ML estimates for possibly hypothetical materials (not calculations):

ML-r²SCAN+rVV10 with HSE06 band edges predicts that the TbHg(100)/rhombohedral Al$_{2}$O$_{3}$(0001) interface (remark: this method failed a lab check; 4f levels left out) has an electron injection barrier of 2.62 eV.
ML-r²SCAN+rVV10 with HSE06 band edges predicts that Fm-3m Pt(100) on Pnnm RuAs2(010) (remark: this method failed a lab check) has an electron injection barrier of 0.05 eV.
ML-r²SCAN+rVV10 with HSE06 band edges gives Fddd TiGe2(111) on Pnma LaGaO3(001), fit 2 (remark: this method failed a lab check) an electron injection barrier of 1.89 eV.
ML-r²SCAN+rVV10 with HSE06 band edges predicts that C2/m Ni3Sn4(100) on Fm-3m GeTe(100) (remark: this method failed a lab check) has an electron injection barrier of 0.38 eV.
ML-r²SCAN+rVV10 with HSE06 band edges gives Fm-3m Co(110) on F-43m CdSe(100) (remark: this method failed a lab check) an electron injection barrier of 0.40 eV.
ML-r²SCAN+rVV10 with HSE06 band edges predicts that the YGe(010)/Zn$_{2}$PN$_{3}$(100) interface (remark: this method failed a lab check) has an electron injection barrier of 1.85 eV.
ML-r²SCAN+rVV10 with HSE06 band edges predicts that Fm-3m CoSi2(110) on P-3m1 BaMg2Bi2(0001) (remark: this method failed a lab check) has an electron injection barrier of 0.51 eV.
ML-r²SCAN+rVV10 with HSE06 band edges predicts that the CoSi(100)/SrSi$_{6}$N$_{8}$(010) interface (remark: this method failed a lab check) has an electron injection barrier of 2.54 eV.
ML-r²SCAN+rVV10 with HSE06 band edges predicts that the TaAs(101)/La$_{2}$Zr$_{2}$O$_{7}$(110) interface (remark: this method failed a lab check) has an electron injection barrier of 1.83 eV.
ML-r²SCAN+rVV10 with HSE06 band edges gives the Au(111)/Ag$_{2}$ZnSnS$_{4}$(001) interface (remark: this method failed a lab check) an electron injection barrier of 0.50 eV.
ML-r²SCAN+rVV10 with HSE06 band edges predicts that the Ta$_{2}$C(0001)/BeSiN$_{2}$(010) interface (remark: this method failed a lab check) has an electron injection barrier of 3.06 eV.
ML-r²SCAN+rVV10 with HSE06 band edges gives the Pb(111)/orthorhombic BiVO$_{4}$(010) interface (remark: this method failed a lab check) an electron injection barrier of 0.25 eV.
ML-r²SCAN+rVV10 with HSE06 band edges predicts that Pm-3m Pd3Sn(100) on P63/mmc GaS(0001) (remark: this method failed a lab check) has an electron injection barrier of 0.68 eV.
ML-r²SCAN+rVV10 with HSE06 band edges gives the Y$_{2}$BiO$_{2}$(001)/CaSe(100) interface, lattice match 2 (remark: this method failed a lab check) an electron injection barrier of 0.35 eV.
ML-r²SCAN+rVV10 with HSE06 band edges predicts that the Ti$_{6}$O(0001)/rhombohedral Ga$_{2}$O$_{3}$(01$\bar{1}$2) interface (remark: this method failed a lab check) has an electron injection barrier of 0.40 eV.
ML-r²SCAN+rVV10 with HSE06 band edges gives the SrPd$_{2}$(111)/ZnSnF$_{6}$(01$\bar{1}$2) interface (remark: this method failed a lab check) an electron injection barrier of 0.21 eV.
ML-r²SCAN+rVV10 with HSE06 band edges gives I-4 Ni3P(110) on Cmcm Gd3NbO7(111), fit 4 (remark: this method failed a lab check; 4f levels left out) an electron injection barrier of 1.31 eV.
ML-r²SCAN+rVV10 with HSE06 band edges gives the TiAlN$_{2}$(110) [rock salt (100)]/Li$_{3}$PO$_{4}$(101) interface, lattice match 2 (remark: this method failed a lab check) an electron injection barrier of 2.08 eV.
ML-r²SCAN+rVV10 with HSE06 band edges predicts that the ScAl$_{3}$(100)/Cu$_{2}$WS$_{4}$(001) interface (remark: this method failed a lab check) has an electron injection barrier of 0.55 eV.
ML-r²SCAN+rVV10 with HSE06 band edges predicts that P63/mmc ScTe(10-10) on P63mc ZnS(10-10) [4H polytype] (remark: this method failed a lab check) has an electron injection barrier of 0.92 eV.
ML-r²SCAN+rVV10 with HSE06 band edges gives the Fe(110)/BP(110) interface, lattice match 2 (remark: this method failed a lab check) an electron injection barrier of 1.13 eV.
ML-r²SCAN+rVV10 with HSE06 band edges gives the Nb$_{2}$AlC(10$\bar{1}$0)/tetragonal PbTiO$_{3}$(100) interface (remark: this method failed a lab check) an electron injection barrier of 0.28 eV.
ML-r²SCAN+rVV10 with HSE06 band edges gives the Ti$_{2}$AlC(0001)/ZnSnF$_{6}$(01$\bar{1}$2) interface (remark: this method failed a lab check) an electron injection barrier of 0.25 eV.
ML-r²SCAN+rVV10 with HSE06 band edges predicts that the ZrRu(100)/GaS(0001) interface (remark: this method failed a lab check) has an electron injection barrier of 1.04 eV.